Machine-learning estimates, not calculations

compound; symmetry; case; method; remark; result
α-GaN; -; substitutional Sc on the Ga site and one Na atom in an interstitial position on neighbouring sites; ML-HSE06; -; equilibrium binding energy at the valence band's top 0.11 eV
4H-SiC; P63mc; Al on Si's site next to Cl on C's site; ML-HSE06; shallow levels aren't counted; ε(+1/0) above the valence band maximum 2.52 eV
zinc-blende ZnTe; -; Hf_Zn-Mo_Zn pair; ML-HSE06; -; binding energy (attraction positive) for Hf_Zn(0) + Mo_Zn(0) → Hf_Zn–Mo_Zn(0) 0.33 eV
hexagonal La2O3; -; Ge on La's site next to Mg on La's site; ML-estimated HSE06; -; complex binding energy with E_F at the conduction band's bottom -0.02 eV
monoclinic Ga2O3; -; complex formed by an interstitial vanadium atom and a sulfur-on-oxygen substitution; estimated HSE06 hybrid DFT; shallow levels aren't counted; triple donor level (+3/+2) above Ev 1.95 eV
crystalline InGaZnO4, with Ga and Zn ordered in rows; -; complex of Al on the In sublattice and a vacancy on the Ga sublattice at nearest-neighbour separation; ML-estimated HSE06; -; complex binding energy for total charge 0 0.18 eV
zinc-blende InP; -; Au_int(+1); surrogate HSE06; -; hopping barrier for long-range diffusion 0.66 eV
LiTaO3; R3c; Ni_i in charge state +3, rhombohedral; estimated HSE06; -; rate-limiting migration barrier 2.2 eV
CuAu-I ordered InGaAs2; -; Ag on Ga's site next to Sn on Ga's site, an ordered alloy; surrogate HSE06; -; binding energy (positive if they attract) (Ag_Ga(-2) + Sn_Ga(+1) → Ag_Ga–Sn_Ga(-1)) 0.46 eV
zinc-blende GaAs; -; As on Ga's site next to Be on Ga's site; ML-HSE06; -; binding energy (positive if they attract) (As_Ga(+2) + Be_Ga(-1) → As_Ga–Be_Ga(+1)) 0.52 eV
bixbyite Sc2O3; -; Mn_Sc-V_Sc pair; ML-estimated HSE06; -; neutral-state association energy 0.89 eV
bulk 2H-WS2; -; Re on the W sublattice adjacent to the V_W defect; ML-estimated HSE06; shallow levels aren't counted; transition level below conduction band (-1/-2) 0.53 eV
zircon, ZrSiO4; -; Na-on-Si substitution and substitutional Zn on the Zr site on neighbouring sites; surrogate HSE06; shallow levels aren't counted; transition level above valence band (-1/-2) 1.77 eV
diamond cubic Si; Fd-3m; S_Si-Ni_i complex; estimated HSE06; -; pair binding energy for a Fermi level at the valence band's top 0.05 eV
2H-MoS2; -; nearest-neighbour configuration of As occupying one S site and the Mn_i defect; ML-HSE06; shallow levels aren't counted; location of ε(+1/0) above the valence band edge 1.22 eV
zinc-blende ZnS; F-43m; Mg atom occupying a Zn site next to a F atom at an interstitial site; ML-predicted HSE06; -; pair binding energy for a Fermi level at the conduction band's bottom 0.32 eV